Machine-learning estimates, not calculations

## tetragonal CoPt(100) deposited on orthorhombic SrCaSi(001)
ML-estimated r²SCAN+rVV10 results
remark: this method failed a lab check: work of separation
work of separation: 3 J m⁻²

## hexagonal CdSe(11-20) deposited on trigonal CaI2(0001)
ML-estimated r²SCAN+rVV10 results
work of separation: 0.2 J m⁻²

## orthorhombic Fe3Al2Si4(021) deposited on trigonal ZrTe2(0001)
ML-estimated r²SCAN+rVV10 results
work of separation: 0.8 J m⁻²

## fluorite-type PtIn2(111) deposited on cubic PdCu3(111)
ML-estimated r²SCAN+rVV10 results
work of separation: 2.2 J m⁻²